Calculated results with some random noise added

According to approximate HSE06, a C_Al substitution next to La on the Al site in α-Al2O3 (remark: C_Al–La_Al(-4) has rearranged away from the named sites; the host may rearrange around C_Al–La_Al(-4); C_Al–La_Al(-4) may not be converged; C_Al–La_Al(-5) can rearrange into a lower defect; C_Al–La_Al(-5) has rearranged away from the named sites; the host may rearrange around C_Al–La_Al(-5); C_Al–La_Al(-5) may not be converged) has a transition level for -4/-5 relative to the VBM of 7.01 eV. According to approximate HSE06, Nb substituting for Hf and the Lu_Hf substitutional defect on neighbouring sites in monoclinic HfO2 (P21/c) has a thermodynamic charge transition level (0/-1) from the valence band of 4.03 eV.